Estimates for ideal, clean interfaces

Pm-3m AuZn(100) on R-3m Bi(0001) by surrogate r2SCAN+rVV10 -> ideal work of separation 0.97 J/m²
P4/mmm MnGa(001)/P6_3/mmc molybdenum disulfide (0001) by surrogate r2SCAN+rVV10 (remark: this method failed a lab check: work of separation) -> ideal work of separation 1.51 J/m²